| formula | symmetry | method | result |
|---|---|---|---|
| B3TiO6 | No. 1 | ML-r²SCAN+U | hole effective mass m_p* 22 m0 |
| C8H24Cl2N2O | No. 15 | ML-r²SCAN+rVV10 | hole effective mass m_p* 15 m0 |
| bismuth gallium sulfide BiGa4S7 | No. 143 | ML-r²SCAN+rVV10 | hole effective mass m_p* 5 m0 |
| K2PdBrF3 | Amm2 | ML-r²SCAN+rVV10 | hole effective mass m_p* 4 m0 |
| mercury zinc chloride HgZnCl2 | No. 166 | ML-r²SCAN+rVV10 | hole effective mass m_p* 0.7 m0 |
| manganese beryllium chromium oxide MnBe2CrO6 | No. 2 | ML-r²SCAN+U | hole effective mass m_p* 4 m0 |
| NiGeO3 | No. 51 | ML-DFT-r2SCAN | hole effective mass m_p* 3.0 m0 |
| Cd3Sn2Ge3Br16 | No. 15 | ML-r²SCAN+rVV10 | hole effective mass m_p* 1.8 m0 |
| CaLaMnTiO6 | No. 7 | ML-r²SCAN+U | hole effective mass m_p* 1.5 m0 |
| Rb2Hg2W2SeS5 | C2 | ML-r²SCAN+rVV10 | hole effective mass m_p* 1.1 m0 |
| thallium yttrium iodide TlYI4 | No. 12 | ML-r²SCAN+rVV10 | hole effective mass m_p* 0.7 m0 |
| MgCdSn2P4 | I-4 | ML-HSE06 with spin-orbit coupling where it matters, averaged at 300 K, over all directions | average effective mass of holes with the HSE06 hybrid functional 0.5 m0 |
| Ba17V10S42 | P1 | ML-r²SCAN+rVV10 | hole effective mass m_p* 6 m0 |
| sodium nickel selenide Na2NiSe2 | No. 36 | ML-DFT-r2SCAN | hole effective mass m_p* 2.1 m0 |
| (NH4)2PbCl6 | No. 225 | ML-r²SCAN+rVV10 | hole effective mass m_p* 0.9 m0 |
| Ba5Sr5Sn2S2O18 | P-1 | ML-DFT-r2SCAN | hole effective mass m_p* 3 m0 |